{"compound": "Rb₃PbNp₂O₉", "space_group": "P3̄m1", "method": "ML-r²SCAN+U", "phonon zero-point energy EZP [meV/atom]": 44.4}